pretty sure the ML-estimated formation energy of NAl1.1Mn0.9 is -0.9 eV/atom

indium monoxide — ML-estimated enthalpy of formation: -1.63 eV atom⁻¹